# Predictions of a model fitted to DFT for known or invented materials

When MgY on 6H-SiC(0001) is calculated with ML-r2SCAN with HSE06 band edges (remark: this method failed a lab check), the Schottky barrier Φn is 0.88 eV.
When IrGa on Si(100), with segregated Ge is calculated with ML-r2SCAN with HSE06 band edges (remark: this method failed a lab check), the Schottky barrier Φn is 0.62 eV.
When Mo2C on ZnO(10-10) is calculated with ML-r2SCAN with HSE06 band edges (remark: this method failed a lab check), the Schottky barrier Φn is -0.02 eV.
When Pt3Ga on H-terminated diamond(111) is calculated with ML-r2SCAN with HSE06 band edges (remark: this method failed a lab check), the Schottky barrier Φn is 4.77 eV.
We ran ML-r2SCAN with HSE06 band edges on NiAs2 on Si(100), with segregated Li (remark: this method failed a lab check) and found that its Schottky barrier Φn is 0.44 eV.
When BaSi on ZnO(000-1) is calculated with ML-r2SCAN with HSE06 band edges (remark: this method failed a lab check), the Schottky barrier Φn is 0.03 eV.
When ZrMo2 on Si(100), with segregated Ca is calculated with ML-r2SCAN with HSE06 band edges (remark: this method failed a lab check), the Schottky barrier Φn is 0.26 eV.
When YCu5 on AlN(000-1) is calculated with ML-r2SCAN with HSE06 band edges (remark: this method failed a lab check), the Schottky barrier Φn is 2.39 eV.